Ga4P3As (P-43m), Ga migration by the vacancy mechanism, charge: 3, path: the easiest; ML-r2SCAN+rVV10 on a learned potential's paths; migration energy ΔE<sub>m</sub> 1.96 eV
ordered Sc<sub>0.5</sub>Ga<sub>0.5</sub>N (No. 26), N<sub>i</sub> migration, path: the easiest; ML-r2SCAN on a learned potential's paths; migration energy ΔE<sub>m</sub> 1.25 eV